A fitted model's guesses for real and hypothetical materials (not calculations)

formula	symmetry	functional	remark	result
C₂₄H₁₆Cl₄Cd₂FeN₈	C2/m, #12	ML-r2SCAN+rVV10 shifted to the HSE06 gap	-	onset of direct absorption at 10 per μm 3.54 eV
AsF₃O₄Pb₃	R3, #146	ML-DFT-r2SCAN	-	hole mass (along c) 5.3 m_e
Ca6Hf3Zr11Cu2As14	P2/m	ML-DFT-r2SCAN	-	hydrostatic bulk modulus 93 GPa
H9OsC8O3	P31	ML-r2SCAN+rVV10	-	distance to the next valence band 0.000 eV
CrIn₃Sn₁₂	P4/mmm, #123	ML-DFT-r2SCAN	-	states at the Fermi level 0.495 per eV per atom
Pd(111) [Fm3̄m]/ZrSe₃(001) [P2₁/m] Schottky contact	-	ML-r2SCAN+rVV10 with HSE06 band edges	this method failed a lab check	hole barrier 0.75 eV
Cd₂MgS₃	Cmc2₁, #36	ML-DFT-r2SCAN	-	largest longitudinal e 0.53 C/m²
Ca2Pt4Ge3In	P-4m2	ML-DFT-r2SCAN	-	reflectance (450 nm) 46.6 %